Compound & Theory & Interface energy per unit area [J/m²] \\
\hline
CaMg2 on 4H-SiC(0001) & ML-r2SCAN & 1.25 \\